| compound | symmetry | system | functional | remark | result |
|---|---|---|---|---|---|
| Rb₃CaSbS₄ | Cc | - | ML-HSE06 | - | electronic permittivity 3.70 |
| C₉H₇NO₄Cu | C2/c | V_O | ML-DD-RSH-CAM | further charges may be stable | transition level above valence band (+1/0) 2.60 eV |
| CeMg₄Rh₂ | P4₂/mnm | - | ML-r2SCAN | - | estimated band gap 0.00 eV |
| TmInO₃(010) | Pnma | - | an ML model of the study of adsorption in HSE06 (starting from r2SCAN's structures) | - | adsorption energy of O by HSE06 2.58 eV |
| SiO₂/HfO₂ (amorphous, oxide dipole layer with Ac/Nb = 75/25) | - | - | ML-r2SCAN | a learned potential made the glass; this method failed a lab check; the HfO2 is largely crystalline | threshold shift -0.502 V |
| cubic Pd(111) on hexagonal CdSe(101̄0) | - | - | ML-r2SCAN+rVV10 | this method failed a lab check | work of separation 1.64 J/m² |
| Dy2MoO6 | C2/c | (20-1) surface | ML-r2SCAN | - | surface energy 0.93 J/m2 |
| V₃NiSc | P2₁/m | - | ML-r2SCAN | - | plasma frequency 1.87 eV |
| Cd₅CuO₆ | C2/m | - | ML-r2SCAN | - | hole mass 2.00 m_e |
| Dy₄MgIn₃Co₁₂Rh₅ | P4/mmm | - | ML-r2SCAN | 4f levels left out | estimated band gap 0.00 eV |
| Sr₂Co(SeO₃)₂Br₂ | P2₁/c | - | ML-HSE06 | - | electronic permittivity 3.36 |
| Mn2HfSe4 | Cmmm | H on Se's site | ML-r2SCAN with HSE06 band edges | further charges may be stable | transition level above valence band (+1/0) 1.10 eV |